Rough figures, taken from calculations and perturbed at random

formula, space group, case, method, remark, result
ordered ferroelectric Hf0.5Zr0.5O2, Pc, "diffusion of interstitial N, q=-3", approximate r2SCAN, -, migration barrier (along [1 0 0]) 1.58 eV
zinc-blende GaAs, F-43m, Mg on Ga's site next to S on As's site, approximate HSE06, -, binding energy (positive if they attract) (Fermi level at mid-gap) 0.19 eV
zinc(II) selenide, -, H-vacancy pair (H(i)–V(Zn)), approximate HSE06, -, binding energy (positive if they attract) (v_Zn(-2) + H_i(+1) → v_Zn–H_i(-1)) 1.78 eV
monoclinic gallium(III) oxide, -, Li-In pair (Li(Ga)–In(Ga)), approximate HSE06, -, binding energy (positive if they attract) (between neutral defects) 0.01 eV
2H-tungsten disulphide, -, vacancy-Mo pair (V(S)–Mo(W)), approximate HSE06, -, transition level below conduction band (0/-1) 0.68 eV
gallium antimonide, -, H-Te pair (H(i)–Te(Sb)), approximate HSE06, the host may rearrange around Te_Sb–H_i(0); at or just beyond a band edge in HSE06, transition level above valence band (+2/0) 0.3 eV
quartz (silicon dioxide), P3_221, F-C pair (F(i)–C(O)), approximate HSE06, C_O–F_i can rearrange into a lower defect, transition level above valence band (+1/0) 1.89 eV
corundum (aluminum oxide), -, Zn-Ge pair (Zn(Al)–Ge(Al)), approximate HSE06, -, transition level above valence band (+2/+1) 0.49 eV
hafnon (hafnium orthosilicate), -, N-N pair (N(O)–N(O)), approximate HSE06, -, binding energy (positive if they attract) (N_O(0) + N_O(+1) → N_O–N_O(+1)) 2.67 eV
TiO2, P42/mnm, "Zn migration by the interstitial mechanism, rutile, charge +2", approximate HSE06, -, migration barrier (along [0 0 1]) 0.61 eV
zinc-blende GaP, F-43m, Cd on Ga's site next to O on P's site, approximate HSE06, -, binding energy (positive if they attract) (Cd_Ga(-1) + O_P(+1) → Cd_Ga–O_P(0)) 1.51 eV
Cu2O, Pn-3m, N on O's site next to N on O's site, approximate HSE06, -, transition level above valence band (-1/-2) 1.09 eV
zirconium orthosilicate, I4_1/amd, vacancy-vacancy pair (V(O)–V(O)), approximate HSE06, -, binding energy (positive if they attract) (v_O(0) + v_O(+1) → v_O–v_O(+1)) 1.44 eV
fluorite calcium fluoride, -, H-vacancy pair (H(i)–V(F)), approximate HSE06, the atom fills the vacancy, binding energy (positive if they attract) (between neutral defects) 4.29 eV
Si2N2O, Cmc21, F on O's site next to N on O's site, approximate HSE06, -, binding energy (positive if they attract) (F_O(+1) + N_O(0) → F_O–N_O(+1)) 0.21 eV
orthorhombic yttrium trifluoride, Pnma, "diffusion of interstitial Ga, q=+1", approximate r2SCAN, -, migration barrier (along [0 1 0]) 0.71 eV
diamond cubic Si, Fd-3m, Zn on Si's site next to interstitial H, approximate HSE06, -, binding energy (positive if they attract) (Zn_Si(-1) + H_i(+1) → Zn_Si–H_i(0)) 1.13 eV
SiGe, F-43m, "N migration by the interstitial mechanism, ordered zinc-blende, charge -1", approximate r2SCAN, -, migration barrier (in all three dimensions) 1.27 eV
CuAu-I ordered In0.5Ga0.5As, P-4m2, "Te-Si pair (Te(As)–Si(Ga)), chemically ordered alloy", approximate HSE06, -, binding energy (positive if they attract) (Si_Ga(+1) + Te_As(+1) → Si_Ga–Te_As(+2)) -0.57 eV
monoclinic zirconium dioxide, -, F-Sr pair (F(i)–Sr(Zr)), approximate HSE06, Sr_Zr–F_i(-1) can rearrange into a lower defect; the host may rearrange around Sr_Zr–F_i(-1); Sr_Zr–F_i can rearrange into a lower defect; the host may rearrange around Sr_Zr(0); F_i can rearrange into a lower defect, binding energy (positive if they attract) (Sr_Zr(0) + F_i(-1) → Sr_Zr–F_i(-1)) 3.05 eV
hafnia, Pca2_1, Ti-Si pair (Ti(Hf)–Si(Hf)), approximate HSE06, the host may rearrange around Si_Hf–Ti_Hf(+2); the host may rearrange around Ti_Hf(+2), binding energy (positive if they attract) (Fermi level at the host's own trapped hole's level) 0.42 eV
zinc-blende boron nitride, F-43m, "diffusion of interstitial Li, q=+1", approximate r2SCAN, -, migration barrier (in all three dimensions) 2.09 eV
gallium(III) nitride, -, Ca dopant on a Ga site, approximate HSE06, -, transition level above valence band (+1/0) -0.18 eV
InGaZnO4, P2/m, "Sn on In's site next to Zn on Ga's site, an ordered alloy", approximate HSE06, -, transition level above valence band (+1/0) -0.03 eV